Ti4NbPt in Cmc2_1, No. 36 was studied in ML-r2SCAN, quasi-harmonic to first order, where its r²SCAN orientation-averaged coefficient of linear thermal expansion at room temperature equals 8 10⁻⁶/K. MgPd4Al3 in R3, No. 146 was studied in ML-r2SCAN, quasi-harmonic to first order, where its r²SCAN orientation-averaged coefficient of linear thermal expansion at room temperature equals 13 10⁻⁶/K. ordered Hf0.75Ti0.25AlIr in C2/m, No. 12 was studied in ML-r2SCAN, quasi-harmonic to first order, where its r²SCAN orientation-averaged coefficient of linear thermal expansion at room temperature equals 7 10⁻⁶/K. Within ML-DFT (r2SCAN), BiVO4 in Pnna is found to have an average linear thermal expansion coefficient at room temperature of 10 10⁻⁶/K.